Machine-learning estimates for possibly hypothetical materials:

compound  symmetry  case  theory  remark  transition level above valence band (0/-1) [eV]
stillwellite-type LaSiBO5  No. 144  Mg_La center  ML-HSE06  further charges may be stable  0.85